{"compound": "ordered Sr0.5Ca0.5F2", "space_group": "Cmc21", "method": "ML-r2SCAN", "electron effective mass [m_e]": 0.59}
{"compound": "FPbSSbSe", "space_group": "C2/m", "method": "ML-r2SCAN+rVV10", "electron effective mass [m_e]": 0.31}
{"compound": "C8H15N3O3S", "space_group": "P-1", "method": "ML-r2SCAN", "electron effective mass [m_e]": 7.3}
{"compound": "BiGePO5", "space_group": "P3221", "method": "ML-r2SCAN", "electron effective mass [m_e]": 1.19}
{"compound": "CsF4Pr", "space_group": "Pnma", "method": "ML-r2SCAN+U", "electron effective mass [m_e]": 0.78}
{"compound": "Ge4N14P2Si7Ti", "space_group": "Cc", "method": "ML-r2SCAN, without spin-orbit coupling, over all directions", "electron effective mass [m_e]": 3.1}
{"compound": "MnSe3Zn2", "space_group": "Cc", "method": "ML-r2SCAN", "electron effective mass [m_e]": 0.191}
{"compound": "beta-YF3-type F3Sm", "method": "ML-r2SCAN+rVV10", "electron effective mass [m_e]": 3.1}
{"compound": "C8H8N4O2Te", "space_group": "Cc", "method": "ML-r2SCAN+rVV10", "electron effective mass [m_e]": 5.4}
{"compound": "Hg2Ca2Te2(STe4)2·H2Te", "space_group": "Pbcm", "method": "ML-r2SCAN", "electron effective mass [m_e]": 0.35}
{"compound": "CoF12Ni2Tl6", "space_group": "C2/m", "method": "ML-r2SCAN+U", "electron effective mass [m_e]": 0.92}
{"compound": "Cl8FeNa6", "space_group": "Immm", "method": "ML-r2SCAN+U+rVV10", "electron effective mass [m_e]": 28}
{"compound": "Mg4O9Te2", "space_group": "C2/c", "method": "ML-r2SCAN+U", "electron effective mass [m_e]": 1.19}
{"compound": "KNa4Ca4V4O16F", "space_group": "I-4", "method": "ML-r2SCAN", "electron effective mass [m_e]": 8.3}
{"compound": "BaSrNBr", "space_group": "R3m", "method": "ML-r2SCAN", "electron effective mass [m_e]": 0.59}
{"compound": "O7Sb3Ta", "space_group": "P1", "method": "ML-r2SCAN+rVV10", "electron effective mass [m_e]": 1.11}
{"compound": "BaBi3IO4Te", "space_group": "Pmn21", "method": "ML-r2SCAN", "electron effective mass [m_e]": 0.33}
{"compound": "BCl3Mn7O10", "space_group": "Fm-3m", "method": "ML-r2SCAN+U", "electron effective mass [m_e]": 3.4}
{"compound": "F9InLaMn2", "space_group": "R-3", "method": "ML-r2SCAN+U", "electron effective mass [m_e]": 0.74}
{"compound": "CsO8PrS2", "space_group": "Pnna", "method": "ML-r2SCAN", "electron effective mass [m_e]": 3.5}
{"compound": "H27C24I9N8O2", "space_group": "P21", "method": "ML-r2SCAN", "electron effective mass [m_e]": 5.5}
{"compound": "ordered Na1.5K0.5Te", "space_group": "P-4m2", "method": "ML-r2SCAN", "electron effective mass [m_e]": 0.258}
{"compound": "C14H14BrPO3", "space_group": "P-1", "method": "ML-r2SCAN+rVV10", "electron effective mass [m_e]": 7.1}
{"compound": "SrSO4", "space_group": "F-43m", "method": "ML-r2SCAN", "electron effective mass [m_e]": 0.58}
{"compound": "Ba6PtSe5", "space_group": "C2/m", "method": "ML-r2SCAN+rVV10", "electron effective mass [m_e]": 1.17}
{"compound": "Ag2In6LiNa3Te12", "space_group": "Ama2", "method": "ML-r2SCAN+rVV10", "electron effective mass [m_e]": 0.189}
{"compound": "Li2Mo3O12Se2", "space_group": "Cc", "method": "ML-r2SCAN+U", "electron effective mass [m_e]": 6.4}
{"compound": "CaCdI2Cl", "space_group": "P3m1", "method": "ML-r2SCAN+rVV10", "electron effective mass [m_e]": 0.54}
{"compound": "LiPb2SbS4", "space_group": "I-4", "method": "ML-r2SCAN+rVV10", "electron effective mass [m_e]": 0.47}
{"compound": "Ba2SmMgN3", "space_group": "C2/m", "method": "ML-r2SCAN+rVV10", "electron effective mass [m_e]": 0.64}
{"compound": "C4CaFe2O12Ti", "space_group": "P63", "method": "ML-r2SCAN+U", "electron effective mass [m_e]": 11.6}
{"compound": "Ac3Br3ClF3I2", "space_group": "P1", "method": "ML-r2SCAN+rVV10", "electron effective mass [m_e]": 0.79}